La2Ni3/ZnSe(001); ML-r2SCAN with HSE06 band edges (remark: this method failed a lab check); Schottky barrier to the conduction band 0.33 eV
YB2/SiGe(001); ML-r2SCAN with HSE06 band edges (remark: this method failed a lab check); Schottky barrier to the conduction band 0.52 eV
TiP/ZnTe(001); ML-r2SCAN with HSE06 band edges (remark: this method failed a lab check); Schottky barrier to the conduction band 1.26 eV
V2C on GaN(000-1); ML-r2SCAN with HSE06 band edges (remark: this method failed a lab check); Schottky barrier to the conduction band 0.69 eV
IrSi/N-terminated diamond(110); ML-r2SCAN with HSE06 band edges (remark: this method failed a lab check); Schottky barrier to the conduction band 2.47 eV
NbSi2/c-BN(110); ML-r2SCAN with HSE06 band edges (remark: this method failed a lab check); Schottky barrier to the conduction band 2.83 eV
W5Si3/3C-SiC(110); ML-r2SCAN with HSE06 band edges (remark: this method failed a lab check); Schottky barrier to the conduction band 0.54 eV
ScB12/SiGe(110); ML-r2SCAN with HSE06 band edges (remark: this method failed a lab check); Schottky barrier to the conduction band 0.61 eV
HfNi2Ga/ZnO(000-1); ML-r2SCAN with HSE06 band edges (remark: this method failed a lab check); Schottky barrier to the conduction band 0.12 eV
YB12 on Si(111); ML-r2SCAN with HSE06 band edges (remark: this method failed a lab check); Schottky barrier to the conduction band 0.46 eV
ZrGa2/Si(001); ML-r2SCAN with HSE06 band edges (remark: this method failed a lab check); Schottky barrier to the conduction band 0.23 eV
LaPd5/N-terminated diamond(111); ML-r2SCAN with HSE06 band edges (remark: this method failed a lab check); Schottky barrier to the conduction band 0.87 eV